Predictions of a model fitted to DFT for real and hypothetical materials (not simulated directly).

Task: estimate the ML-r2SCAN+U result for orthorhombic CrCoGe2O6 [Cmmm].
Answer: phonon free energy Fph(50 K) 75.5 meV/atom

Task: estimate the ML-r2SCAN meta-GGA result for orthorhombic Gd4O5 [Iba2].
Answer: phonon free energy Fph(50 K) 47.6 meV/atom

Task: estimate the ML-r2SCAN meta-GGA result for tetragonal Ba3Ca9Al4O16F4 [P422].
Answer: phonon free energy Fph(50 K) 60.6 meV/atom

Q: What does ML-r2SCAN meta-GGA give for rhombohedral Sr6MgHf(BO3)6 [R-3]?
A: The phonon free energy Fph(50 K) is 88.2 meV/atom.